Estimated by a model fitted to DFT

At the ML-HSE06 level, a complex of substitutional Ga on the O sublattice and Ga on the Si site in α-quartz SiO2 (remark: shallow levels aren't counted) shows a position of the 0/-1 level above the VBM of 5.31 eV.
At the estimated HSE06 level, a nearest-neighbor pair of an extra, interstitial O atom and F replacing an O atom in α-Al2O3 [R-3c] shows a binding energy in the neutral charge state of 4.56 eV.
According to estimated r2SCAN, Si migration by the interstitial mechanism in YOF [R-3m] (rhombohedral, charge +2) has an energy barrier for diffusion (excluding formation) of 1.55 eV.
At the surrogate r2SCAN level, K on Si moving with a neighbouring V_Si [-3] in 4H-SiC shows a migration enthalpy of 3.81 eV.
At the estimated HSE06 level, the Cl_As substitutional defect with Ti substituting for Ga as its nearest neighbour in zinc-blende GaAs [F-43m] (remark: shallow levels aren't counted) shows a transition level above valence band (+2/+1) of 0.73 eV.
According to ML-predicted HSE06, Te on the O site beside a Fe_Mg substitution in B1 MgO has a E_B (neutral) of 0.78 eV.
At the ML-predicted HSE06 level, a single K interstitial as a nearest neighbour of a single Hf atom replacing Ga in zinc-blende GaSb (remark: shallow levels aren't counted) shows a +2/0 thermodynamic level (from VBM) of 0.66 eV.
According to ML-estimated HSE06, a complex of In at a Sn site and Zr on the Sn site in rutile SnO2 (remark: shallow levels aren't counted) has a E(0/-1) − E_VBM of 0.77 eV.
At the surrogate HSE06 level, Fe on the Si sublattice with P substituting for Si as its nearest neighbour in β-Si3N4 (remark: shallow levels aren't counted) shows a +1/0 level relative to the VBM of 0.52 eV.
At the ML-estimated HSE06 level, the first-neighbour pair formed by Ca substituting for Ge and As substituting for O in rutile GeO2 shows a neutral-state association energy of 2.85 eV.
At the ML-estimated HSE06 level, the Ca_Hf-Zr_Hf complex in HfO2 [Pca21] shows a complex binding energy for total charge 0 of 0.07 eV.
At the ML-predicted HSE06 level, a complex of silver at a titanium site and beryllium on the titanium site in rutile TiO2 [P42/mnm] shows an energy released by the reaction Ag_Ti(-1) + Be_Ti(-2) → Ag_Ti–Be_Ti(-3) of 0.4 eV.